Wherever a method is named below, the value is a machine-learned estimate of what it would give, not a calculation or measurement. Some random noise has been added.

We report the ML-r2SCAN segregation energy for the Ta interstitial placed at the ZrSi2-on-Ge(110) interface (remark: an idealized interface) as -2.8 eV.
What does ML-r2SCAN give for the interface segregation energy (referenced to the dopant inside the semiconductor, negative if the best interface site attracts it) of the YAs/Si(001) interface with the P_Si substitutional defect (remark: an idealized interface)? about -0.9 eV.
Using ML-r2SCAN, we find that the segregation energy per dopant atom for amorphous HfO1.22N0.52 on SiGe(001) with interstitial vanadium at the interface (remark: an idealized interface; a learned potential made the glass) is -1.3 eV.
The ML-r2SCAN number for the segregation energy (negative when the best interface site is more stable than a site inside the semiconductor) of an interstitial Fe atom where amorphous Al2Hf2O7 meets Si(001) (remark: an idealized interface; a learned potential made the glass) is 0.0 eV.
What does ML-r2SCAN give for the segregation energy (final minus initial energy as the dopant leaves the semiconductor interior for the best interface site) of Sn substituting for Si where Yb3Ge5 (AlB2 type with ordered vacancies) meets Si(111) (remark: an idealized interface)? about -0.72 eV.
The ML-r2SCAN value of the dopant segregation energy (positive if the dopant prefers the semiconductor interior to every interface site) for substitutional Te sitting between the La5Si3 (relaxed from COD 1531377) film and the Si(001) surface (remark: an idealized interface) is -2.77 eV.
Modelling a substitutional S atom at the boundary between SiGe(001) and a film of YGe (remark: an idealized interface) with ML-r2SCAN, one finds that the best-site segregation energy (interface minus semiconductor interior) is -3.1 eV.
For substitutional S at the interface of Si(001) with an overlayer of TiCu (remark: an idealized interface), we find the ML-r2SCAN segregation energy (energy change on moving the dopant from inside the semiconductor to its most stable interface site) to be -2.5 eV.
[ML-r2SCAN] The segregation energy (best interface site versus semiconductor bulk, negative values favour pile-up) for an extra vanadium atom between lattice sites at the LaSi2 (ThSi2 type)/SiGe(110) interface (remark: an idealized interface) is -1.87 eV.
In the case of an interface between W and Ge(111) containing an interstitial Na atom (remark: an idealized interface), the dopant segregation energy (positive if the dopant prefers the semiconductor interior to every interface site) from ML-r2SCAN is -0.8 eV.
In this work, the segregation energy per atom (most stable interface position minus a position inside the semiconductor) for an interstitial O atom at the boundary between SiGe(110) and a film of Gd3Si5 (AlB2 type with ordered vacancies) (remark: an idealized interface) at the ML-r2SCAN level is -2.78 eV.
The ML-r2SCAN data give the dopant segregation energy (positive if the dopant prefers the semiconductor interior to every interface site) for V5Si3 on SiGe(001) with the Ru_i defect at the interface (remark: an idealized interface) as -3.1 eV.
Note on a single Cr interstitial at the junction of NiSi2 (fluorite type) and Ge(111) (remark: an idealized interface): segregation energy (final minus initial energy as the dopant leaves the semiconductor interior for the best interface site) with ML-r2SCAN is -3.66 eV.
The ML-r2SCAN functional places the interfacial segregation energy for an interstitial Fe atom at the Si(001) face beneath a layer of Rh2Sb (relaxed from COD 7222905) (remark: an idealized interface) at about -1.6 eV.
Estimated segregation energy per dopant atom for N substituting for Si placed at the CoSi2-on-SiGe(110) interface (remark: an idealized interface) (ML-r2SCAN): -0.9 eV.
For a single Cu interstitial at an interface site in the EuSi2/Ge(110) stack (remark: an idealized interface), ML-r2SCAN gives the interfacial dopant segregation energy as about -2.71 eV.
